Within ML-r2SCAN meta-GGA, a pair of In_Te and Te_In antisite defects in Ac3Mg2InPo2TeSe3 (No. 2) (charge: 0) is found to have a site-exchange energy for two neighboring atoms of 1.6 eV.
Within ML-r2SCAN meta-GGA, a pair of Ge_Ti and Ti_Ge antisite defects in Ti3GeSe4 (No. 215) (charge: 0) is found to have a site-exchange energy for two neighboring atoms of 2.0 eV.
A pair of F_O and O_F antisite defects in iron(III) oxyfluoride (FeOF) (No. 129) (charge: 0) was studied in ML-r2SCAN meta-GGA, where its site-exchange energy for two neighboring atoms equals 0.7 eV.
Within ML-r2SCAN+U, a pair of Cu_W and W_Cu antisite defects in Cu3WO5 (No. 28) (charge: 0) is found to have a site-exchange energy for two neighboring atoms of 2.2 eV.